Estimates from a network trained on simulations for materials that may not exist (not calculations).

Compound; Space group; Case; Functional; Remark; Transition level ε(-1/0) measured from the VBM [eV]
tetragonal LiMg₂InSe₄; I4̄2m; nitrogen substitutional on selenium (N_Se); ML-r²SCAN+rVV10 with HSE06 band edges; further charges may be stable; 0.96
tetragonal MgP₂; P4₃2₁2; sulfur substitutional on phosphorus (S_P); ML-HSE06; further charges may be stable; 1.62
orthorhombic OsAs₂; Pnnm; tin substitutional on arsenic (Sn_As); ML-r²SCAN with HSE06 band edges; further charges may be stable; 0.23
InGa7N8; P213; interstitial N; ML-r²SCAN with HSE06 band edges; further charges may be stable; 2.35
triclinic B₂Te₃; P1̄; boron vacancy (V_B); ML-r²SCAN+rVV10 with HSE06 band edges; further charges may be stable; 0.34
SrMgP3O2N5; P21/c; Mn on Mg's site; ML-HSE06; further charges may be stable; 5.14
rhombohedral MgB₉N; R3̄m; carbon substitutional on nitrogen (C_N); ML-r²SCAN with HSE06 band edges; further charges may be stable; 1.60
Mg2ZnP2; P3m1; Li on Zn's site; ML-HSE06; further charges may be stable; 0.00
tetragonal Mg₃Si₂GeN₆; P4̄m2; lithium substitutional on magnesium (Li_Mg); ML-HSE06; further charges may be stable; 0.88
orthorhombic ZrO₂ (zirconium dioxide); Pbca; titanium substitutional on zirconium (Ti_Zr); ML-HSE06; further charges may be stable; 3.91
tetragonal Zr₃SiO₈; I4̄2m; niobium substitutional on zirconium (Nb_Zr); ML-r²SCAN with HSE06 band edges; further charges may be stable; 4.51
cubic Ga₇AlSb₈; F4̄3m; silicon substitutional on aluminum (Si_Al); ML-r²SCAN+rVV10 with HSE06 band edges; further charges may be stable; 1.06
Al17O21N3; P1; C on N's site; ML-HSE06; further charges may be stable; 2.91
CdBeSe2; Pna21; Na on Cd's site; ML-r²SCAN with HSE06 band edges; further charges may be stable; 0.34
tetragonal Be₂SnGeAs₄; I4̄; magnesium substitutional on beryllium (Mg_Be); ML-DD-RSH-CAM; further charges may be stable; 1.56
monoclinic La₂Zr₂O₇ (lanthanum zirconate); C2/m; niobium substitutional on zirconium (Nb_Zr); ML-DD-RSH-CAM; further charges may be stable; 6.39